At the ML-r²SCAN level, rhombohedral Pd7 Sr6 Zn47 in R-3m shows a universal anisotropy factor A_U of 0.167.

At the ML-r2SCAN+rVV10 level, tetragonal Bi1 Li1 Nb2 S1 Sb1 in P4/nmm shows a universal anisotropy factor A_U of 2.24.

At the ML-r²SCAN level, Sn2Ge in P4/mbm shows a universal anisotropy factor A_U of 0.51.

According to ML-r²SCAN, cubic In1 Os12 Y4 in Im-3m has a universal anisotropy factor A_U of 0.45.

At the ML-r2SCAN+rVV10 level, triclinic Al1 As1 S4 in P-1 shows a universal anisotropy factor A_U of 7.2.

At the ML-r²SCAN level, orthorhombic Hg1 Se2 Y3 in Immm shows a universal anisotropy factor A_U of 1.27.

According to ML-r²SCAN, cubic Ni2 Pt4 Rh1 in Fd-3m has a universal anisotropy factor A_U of 0.210.

At the ML-r2SCAN+U level, monoclinic Al1 O14 Sr6 W3 in C2 shows a universal anisotropy factor A_U of 0.281.

At the ML-r²SCAN level, hexagonal Al5 Ba6 Ca1 Mg1 Mn1 Na6 in P-6m2 shows a universal anisotropy factor A_U of 0.38.

At the ML-r²SCAN level, orthorhombic Cu1 Si3 Sr1 Y1 in Fmmm shows a universal anisotropy factor A_U of 0.236.

At the ML-r2SCAN+rVV10 level, tetragonal Ba1 Sc2 Zr2 in I4/mmm shows a universal anisotropy factor A_U of 0.82.